Neural-network predictions for known or invented materials (not first-principles results)

ML-r2SCAN+rVV10 with HSE06 band edges run on InGaO3(0001) [P63/mmc]/Ca3PN(100) [Pm-3m] interface finished: VBO (InGaO3 − Ca3PN) = -3.62 eV
ML-r2SCAN+rVV10 with HSE06 band edges run on I4/mmm Ba2ZrO4(110) on Pnma LaFeO3(100) finished: VBO (Ba2ZrO4 − LaFeO3) = -0.43 eV
ML-r2SCAN+rVV10 with HSE06 band edges run on Fm-3m KBr(100) on Fd-3m C(100) finished: VBO (KBr − C) = -0.20 eV
ML-r2SCAN+rVV10 with HSE06 band edges run on Te2O5(100) [P21]/Ag2SiO3(001) [P212121] interface finished: VBO (Te2O5 − Ag2SiO3) = -1.49 eV
ML-r2SCAN+rVV10 with HSE06 band edges run on Cd2GeAs4(001) [Pnma]/CuCl(100) [F-43m] interface, lattice match 2 finished: VBO (Cd2GeAs4 − CuCl) = 0.51 eV
ML-r2SCAN+rVV10 with HSE06 band edges run on MgSiAs2(110) [I-42d]/MgSb2O6(100) [P42/mnm] interface finished: VBO (MgSiAs2 − MgSb2O6) = 2.90 eV
ML-r2SCAN+rVV10 with HSE06 band edges run on KSmS2(10-11) [R-3m]/Sc2O3(110) [Ia-3] interface (remark: 4f levels left out) finished: VBO (KSmS2 − Sc2O3) = 1.53 eV
ML-r2SCAN+rVV10 with HSE06 band edges run on P63/mmc GaS(0001) on Fm-3m SrF2(111), fit 2 finished: VBO (GaS − SrF2) = 3.33 eV
ML-r2SCAN+rVV10 with HSE06 band edges run on GeTe(100) [Fm-3m]/CsICl2(01-12) [R-3m] interface, lattice match 2 finished: VBO (GeTe − CsICl2) = 2.39 eV
ML-r2SCAN+rVV10 with HSE06 band edges run on CdSe(110) [F-43m]/Ba2ZnO3(001) [C2/c] interface, lattice match 3 finished: VBO (CdSe − Ba2ZnO3) = 0.79 eV
ML-r2SCAN+rVV10 with HSE06 band edges run on P2/c InTaO4(010) on P-3c1 Mg4Nb2O9(0001) finished: VBO (InTaO4 − Mg4Nb2O9) = -0.21 eV
ML-r2SCAN+rVV10 with HSE06 band edges run on Cu3NbS4(100) [P-43m]/BiFeO3(11-20) [R3c] interface finished: VBO (Cu3NbS4 − BiFeO3) = 1.09 eV
ML-r2SCAN+rVV10 with HSE06 band edges run on Fm-3m NaCl(100) on Fd-3m Si(100), fit 4 finished: VBO (NaCl − Si) = -3.77 eV
ML-r2SCAN+rVV10 with HSE06 band edges run on F-43m ScPtSb(110) on Fd-3m MgAl2O4(110) finished: VBO (ScPtSb − MgAl2O4) = 4.51 eV
ML-r2SCAN+rVV10 with HSE06 band edges run on KCl(100) [Fm-3m]/BiVO4(110) [C2/c] interface, lattice match 3 finished: VBO (KCl − BiVO4) = -0.76 eV
ML-r2SCAN+rVV10 with HSE06 band edges run on Bi2O2Te(103) [I4/mmm]/MgI2(0001) [P-3m1] interface finished: VBO (Bi2O2Te − MgI2) = 2.21 eV
ML-r2SCAN+rVV10 with HSE06 band edges run on K2O(111) [Fm-3m]/BaGeO3(001) [P212121] interface finished: VBO (K2O − BaGeO3) = 3.06 eV
ML-r2SCAN+rVV10 with HSE06 band edges run on I-42m Cu2ZnSiTe4(001) on Immm CsS(011) finished: VBO (Cu2ZnSiTe4 − CsS) = 0.47 eV
ML-r2SCAN+rVV10 with HSE06 band edges run on Fm-3m KI(100) on Pmc21 InGaN2(010) [wurtzite (10-10)] finished: VBO (KI − InGaN2) = -1.32 eV
ML-r2SCAN+rVV10 with HSE06 band edges run on R-3m RbTbSe2(10-14) on F-43m InP(110) (remark: 4f levels left out) finished: VBO (RbTbSe2 − InP) = -0.34 eV
ML-r2SCAN+rVV10 with HSE06 band edges run on AlN(10-10) [P63mc]/AgInTe2(110) [I-42d] interface finished: VBO (AlN − AgInTe2) = -1.94 eV
ML-r2SCAN+rVV10 with HSE06 band edges run on Sr4As2O(001) [I4/mmm]/SiO2(101) [P41212] interface finished: VBO (Sr4As2O − SiO2) = 4.65 eV
ML-r2SCAN+rVV10 with HSE06 band edges run on Fm-3m KBr(100) on P-3m1 Sm2O2S(0001), fit 2 (remark: 4f levels left out) finished: VBO (KBr − Sm2O2S) = -1.24 eV
ML-r2SCAN+rVV10 with HSE06 band edges run on La3TaO7(110) [Cmcm]/ScAlN2(010) [Pmc21] [wurtzite (10-10)] interface finished: VBO (La3TaO7 − ScAlN2) = -1.27 eV
ML-r2SCAN+rVV10 with HSE06 band edges run on HfSiO4(100) [I41/amd]/PbS(100) [Fm-3m] interface finished: VBO (HfSiO4 − PbS) = -3.95 eV
ML-r2SCAN+rVV10 with HSE06 band edges run on AlInN2(110) [Pmc21] [wurtzite (10-10)]/Li2O(111) [Fm-3m] interface finished: VBO (AlInN2 − Li2O) = 1.23 eV
ML-r2SCAN+rVV10 with HSE06 band edges run on BaZrO3(110) [Pm-3m]/SiC2N4(100) [Pn-3m] interface finished: VBO (BaZrO3 − SiC2N4) = -0.24 eV
ML-r2SCAN+rVV10 with HSE06 band edges run on LuVO4(100) [I41/amd]/RbLaO2(10-14) [R-3m] interface finished: VBO (LuVO4 − RbLaO2) = -2.29 eV
ML-r2SCAN+rVV10 with HSE06 band edges run on HfO2(101) [P42/nmc]/TaON(100) [P21/c] interface finished: VBO (HfO2 − TaON) = -1.15 eV
ML-r2SCAN+rVV10 with HSE06 band edges run on CdO(100) [Fm-3m]/In2S3(100) [C2/m] interface finished: VBO (CdO − In2S3) = 0.00 eV
ML-r2SCAN+rVV10 with HSE06 band edges run on InGaO3(0001) [P63/mmc]/Cu2SiS3(010) [Cc] interface, lattice match 2 finished: VBO (InGaO3 − Cu2SiS3) = -2.90 eV
ML-r2SCAN+rVV10 with HSE06 band edges run on RbTbS2(10-14) [R-3m]/ZrO2(001) [P42/nmc] interface (remark: 4f levels left out) finished: VBO (RbTbS2 − ZrO2) = 2.79 eV